Machine-learning estimates, not calculations

cubic Co₂MnSn(100)/hexagonal AgAlO₂(10-10) interface by ML-estimated r²SCAN+rVV10 (remark: this method failed a lab check: work of separation) → interfacial work of separation 2.13 J/m²
trigonal Ti₂O(0001)/cubic Al(110) interface by ML-estimated r²SCAN+rVV10 → interfacial work of separation 3.67 J/m²
Pm-3m TmIn3(100) on Pm-3m ThTe(111) by ML-estimated r²SCAN+rVV10 → interfacial work of separation 1.95 J/m²
cubic LaSn₃(100)/orthorhombic MoO₃(100) interface by ML-estimated r²SCAN+rVV10 (remark: this method failed a lab check: work of separation) → interfacial work of separation 2.14 J/m²
C2/c Pd5B2(100) on P63mc GaN(11-20) by ML-estimated r²SCAN+rVV10 (remark: this method failed a lab check: work of separation) → interfacial work of separation 2.18 J/m²
hexagonal PrBr₃(10-10)/cubic C(111) interface by ML-estimated r²SCAN+rVV10 → interfacial work of separation 0.37 J/m²
cubic PdCu₃(110)/cubic K₂S(111) interface by ML-estimated r²SCAN+rVV10 (remark: this method failed a lab check: work of separation) → interfacial work of separation 0.81 J/m²
cubic Bi₄Ge₃O₁₂(110)/rhombohedral CdCN₂(01-12) interface by ML-estimated r²SCAN+rVV10 → interfacial work of separation 0.76 J/m²
hexagonal Ti₂AlN(0001)/orthorhombic Au₂O₃(010) interface by ML-estimated r²SCAN+rVV10 (remark: this method failed a lab check: work of separation) → interfacial work of separation 8.44 J/m²
cubic PdCu₃(100)/hexagonal Sc₂O₂S(0001) interface by ML-estimated r²SCAN+rVV10 (remark: this method failed a lab check: work of separation) → interfacial work of separation 0.96 J/m²
orthorhombic CdP₂(100)/tetragonal Ca₄Sb₂O(001) interface by ML-estimated r²SCAN+rVV10 → interfacial work of separation 0.61 J/m²
Pm-3m RuAl(111) on P63/mmc MnAs(10-11) by ML-estimated r²SCAN+rVV10 → interfacial work of separation 3.52 J/m²
tetragonal Zr₃Te(100)/orthorhombic NiB(110) interface by ML-estimated r²SCAN+rVV10 → interfacial work of separation 3.94 J/m²
orthorhombic Cr₃C(010)/hexagonal V₂AlC(0001) interface by ML-estimated r²SCAN+rVV10 → interfacial work of separation 6.19 J/m²
Pm-3m CoAl(110) on P63/mmc TlInS2(0001) by ML-estimated r²SCAN+rVV10 (remark: this method failed a lab check: work of separation) → interfacial work of separation 0.74 J/m²
cubic ZrB₁₂(100)/cubic Cs₂SnCl₆(100) interface by ML-estimated r²SCAN+rVV10 (remark: this method failed a lab check: work of separation) → interfacial work of separation 0.37 J/m²